Rough figures, taken from calculations and perturbed at random

approximate DFT-HSE06 gives a magnesium–tungsten defect pair (Mg_Hf–W_Hf) in ordered Hf₀.₅Zr₀.₅O₂ [Pc, #7] (ordered alloy) (remark: some electrons of Mg_Hf–W_Hf(-5) may be the host's own; Mg_Hf–W_Hf(-5) may not be converged; some electrons of Mg_Hf–W_Hf(-6) may be the host's own; Mg_Hf–W_Hf(-6) may not be converged) an Ec − ε(−5/−6) of 0.17 eV.